Estimates, from a fitted model

For each compound: ML-estimated incompressibility [GPa]; ML-estimated average atomic volume [Å^3]; ML-estimated formation enthalpy [eV per atom]; ML-estimated Debye temperature [K]; ML-estimated thermal conductivity [W/(m K)]
Cs₄As₉S₉ = 11.2 30 -0.61 146 0.77
TcI = 28.4 27 -0.07 153 2.72
V2Te3O11 = 44.2 13.8 -1.66 327 1.93
SmFO = 131 14.2 -4.18 395 4.87
CuNi₀.₉₇Zn₀.₀₃F₄ = 93 11.2 -2.09 410 4.00
Rb₄ZnF₆ = 30.3 19.2 -2.90 236 1.00
V₀.₅Al₀.₅ = 134 14.6 -0.26 537 43.7
Sr₂Eu₂SiO₇ = 123 14.0 -3.42 400 3.39
YInGe = 69 23 -0.66 265 17.2
Rb₆Fe₂O₅ (space group C2/m, monoclinic) = 34.5 22 -1.51 206 1.29
N₂V = 294 8.3 -0.56 855 33.6
Ba2Sb = 28.0 42 -1.02 160 1.37
TaReP = 271 14.4 -0.64 315 10.0
VIrRh (space group Fm-3m, cubic) = 264 13.7 -0.40 404 28.3
Mg₀.₃₅Fe₀.₆₅O (space group Fm-3m, cubic) = 155 9.9 -2.04 574 6.7
P₀.₆As₀.₄ = 29.4 21 -0.03 266 12.3
La₃.₆RhCd₁.₄ = 47.0 30 -0.48 156 0.74
Na3NiH5 = 26.1 11.3 -0.23 423 3.00
V₂Mg₂S₇ (space group C2/m, monoclinic) = 42.1 20 -1.07 305 1.66
Tb3Co5O12 = 193 10.8 -2.34 506 6.0
CaAs2 = 45.9 23 -0.77 288 2.04
Ce₀.₉₄Nd₀.₀₆Zn₀.₈Sb₂ = 66 26 -0.84 230 2.81
BaReF₉ = 24.7 14.6 -2.72 212 0.97
Be₃Fe₁.₉₄Cr₀.₀₆Si₆O₁₈ = 142 11.4 -2.88 685 6.8
SrReH₉ = 26.5 9.7 -0.22 317 2.23
FeBrO (space group Pmmn, orthorhombic) = 33.4 18.3 -1.25 236 7.1
Ni1.8Co0.2 = 191 10.9 -0.03 461 127
Cu₂Au = 157 13.6 -0.07 260 198
H2Mg(SiO3)2 = 69 10.3 -2.61 626 3.60
YPt₃Si = 166 17.0 -1.07 256 10.7
YInSe₃ = 36.6 28 -1.37 195 1.34
Pb0.6Co0.4BiO2Cl = 48.5 18.5 -1.28 200 0.91